Estimates, from a fitted model

# ML-estimated hardness [gigapascals]; ML-estimated melting point T_m [kelvin]
phosphorus monoxide is 3.39 591
CSiTi2 MAX phase is 5.1 2340
PdCu2 is 2.70 1323
Nb1.71Mn1.29 is 8.6 1830
Ga2.4FeGe0.6 is 6.4 993
BAsIr is 12.2 1488
Sn5O10P2 is 3.10 906
AlSiW is 10.3 2025
ZrSi2Ni4 is 11.1 1681
As0.485P1.455Cu0.03Te2.94 is 1.42 620
V2Nb is 4.52 2087
orthorhombic AgTeCl0.9F0.1O5 (#60) is 1.89 647
FeB-type zirconium monogermanide is 8.1 2234
Ru0.3W0.7C is 21.4 2587
Nb9.22Co3.78 (R-3m) is 8.5 1732
ErSn1.39Ge0.61 is 2.28 1343